# Neural-network predictions

ScAu2Zn2Ga2 in R-3m | ML-r²SCAN | enthalpy of formation -0.4 eV/atom
Sr7W6O21 in R-3 | ML-r²SCAN+rVV10 | enthalpy of formation -2.8 eV/atom
C14H8Cl2N2O4 in No. 2 | ML-r²SCAN+rVV10 | enthalpy of formation -0.2 eV/atom
lithium tungsten oxide (Li26W7O34) in No. 5 | ML-HSE | enthalpy of formation -2.2 eV/atom